Note: every value here is a machine-learned estimate of the named method's result; none was calculated or measured. Some random noise has been added.

If estimated HSE is used for a substitutional aluminum impurity at the boron site paired with a substitutional cobalt impurity at the boron site in zinc-blende BAs, the resulting binding energy (positive if they attract) (between neutral defects) is 0.41 eV.
Method: estimated HSE; property: complex binding energy (isolated defects minus complex) for neutral pair from neutral constituents; structure: the Cu-Ni pair (Cu_Ga–Ni_Ga) in zinc-blende gallium monophosphide; value: about 0.3 eV.
Going by estimated HSE, the E_bind for neutral defects (energy released on pairing) for the Cd_B-Co_B complex in cubic boron arsenide (F-43m, no. 216) should be 0.70 eV.
For the binding energy E_b for neutral defects (positive means attraction) of a defect pair of a Cl dopant on a C site and a vanadium dopant on a Si site in 4H-silicon carbide, estimated HSE yields 2.39 eV.
Entry for the lithium interstitial adjacent to a zirconium self-interstitial in Hf1 O4 Zr1 (Pc, alloy in an ordered configuration): estimated HSE binding energy of the complex for neutral defects (isolated defects minus complex) = 0.1 eV.
For a defect pair of F replacing Te and interstitial H in zinc blende ZnTe, estimated HSE gives the binding energy for neutral pair from neutral constituents (> 0 is attractive) as 2.0 eV.
The estimated HSE result for the binding energy (positive if they attract) (between neutral defects) of sodium substituting for tin paired with the palladium interstitial in rutile SnO₂ is about 5.4 eV.
The binding energy (positive if they attract) (between neutral defects) for the C-Ta pair (C_i–Ta_i) in tetragonal germanium oxide, according to estimated HSE, is about 1.7 eV.
What does estimated HSE give for the binding energy E_b (positive = bound) for neutral pair from neutral constituents of the O(As)-Zr(i) complex in CuAu-I ordered In0.5Ga0.5As (P-4m2, no. 115, ordered alloy structure)? 1.5 eV.
[estimated HSE] The E_b for neutral defects (positive if bound) for Se on N's site next to interstitial Pt in beta-Si3N4 (P63/m) is 0.8 eV.
Using estimated HSE, we find that the E_bind (positive = bound) for neutral pair from neutral constituents for a complex of a nitrogen vacancy and tungsten replacing boron (V_N–W_B) in BN (F-43m) is 3.6 eV.
The binding energy (energy released when two neutral defects form a neutral pair) obtained with estimated HSE for one As atom in place of a host Te atom immediately neighbouring Cd substituting for Te in ML MoTe2 is 1.0 eV.
